Estimates, from a fitted model

Columns: ML-estimated bulk modulus [GPa]; ML-estimated room-temperature thermal conductivity [W/(m K)]; ML-estimated maximum zone-centre phonon frequency [cm⁻¹]; ML-estimated rigidity modulus [GPa]
BaSr3Zn4As3F7: 61 1.6 344 34.4
NaEu6Ge3B7O23: 100 3.3 1190 54
Cu4InSbS8: 58 1.4 393 23.1
RuN2: 340 74 895 210
Ho4NiO7: 170 2.6 689 80
Pd0.0525Fe0.9975In: 90 9 244 45.0
LiLaF4: 77 4.1 447 32.8
CoReSb2HO10: 71 2.5 1496 42.9
La2Ni9: 130 32 278 57
AlF (Fm-3m, No. 225): 61 5.7 408 38.9
PrV2BiTe8: 38 0.69 250 16.6
NdAgSb3: 63 9 173 30.0
Nb2CoC (P63/mmc, No. 194): 220 21 632 93
Li3Ga: 27 38 409 14.8
LaCo4Sb12: 90 3.7 250 60
LaGdO3: 130 2.1 579 65
NaNi4Sb12: 78 12 233 38.1
Ba5CaSe6: 42 2.4 170 24.0
Ni9Sb8Cl10O16: 43 2.9 661 25.8
Lu2W5O13: 190 4.4 807 83
CaHfF6: 45 4.5 629 25.1
Rh3Nb6O11: 200 6.0 671 81
MnSb4O7 (Cm, No. 8): 44 1.9 697 22.3
BaNb2Bi2: 53 2.7 221 25.3